Values estimated by a neural network for known or invented materials (not simulated directly):

When an In₀.₁₈₇₅Al₀.₆₈₇₅Ga₀.₁₂₅N/InGaN (In content 6.25%) heterostructure (substrate: Al₀.₁₈₇₅Ga₀.₈₁₂₅N(0001)) is calculated with ML-HSE06+SOC (remark: this method failed a lab check), the conduction band lineup (In₀.₀₆₂₅Ga₀.₉₃₇₅N measured from In₀.₁₈₇₅Al₀.₆₈₇₅Ga₀.₁₂₅N) is -0.39 eV.